Machine-learning estimates, not calculations

ML-predicted r2SCAN+rVV10 predicts that cubic ZnTe (100) on matlockite-type BaHCl (101) has a work of separation of 0.59 J/m^2.
ML-predicted r2SCAN+rVV10 gives hexagonal Ta2AlC (0001) on CsCl-type VTc (111) a work of separation of 5.03 J/m^2.
ML-predicted r2SCAN+rVV10 gives orthorhombic Rb2ZnCl4 (001) on orthorhombic BaCl2 (100) a work of separation of 0.33 J/m^2.
ML-predicted r2SCAN+rVV10 predicts that TaN (10-10) [P-6m2] on yellow TlI (010) (remark: this method failed a lab check: work of separation) has a work of separation of 0.42 J/m^2.
ML-predicted r2SCAN+rVV10 gives Ca(001) on SiO2(100) (rutile structure) (remark: this method failed a lab check: a work of adhesion's change between two substrates) a work of separation of 0.86 J/m^2.
ML-predicted r2SCAN+rVV10 gives I4/mmm Rb2HgO2(101) on Fm-3m KBr(110) a work of separation of 0.34 J/m^2.
ML-predicted r2SCAN+rVV10 gives hexagonal TaB2 (10-11) on orthorhombic RbO (011) (remark: this method failed a lab check: work of separation) a work of separation of 0.49 J/m^2.
ML-predicted r2SCAN+rVV10 predicts that tetragonal HgCdTe2 (001) [zincblende (100)] on trigonal Pr2O3 (0001) has a work of separation of 0.53 J/m^2.
ML-predicted r2SCAN+rVV10 predicts that tetragonal Sr2Nb5O9 (001) on full-Heusler Co2FeAl (100) has a work of separation of 3.13 J/m^2.
ML-predicted r2SCAN+rVV10 gives cubic SrTiO3 (100) on cubic PbTe (110) a work of separation of 0.62 J/m^2.
ML-predicted r2SCAN+rVV10 predicts that cubic CoSi2 (110) on delafossite PtCoO2 (01-12) has a work of separation of 2.79 J/m^2.
ML-predicted r2SCAN+rVV10 predicts that I41/amd WB(001) on P42/mnm SnO2(110) (remark: this method failed a lab check: work of separation) has a work of separation of 1.54 J/m^2.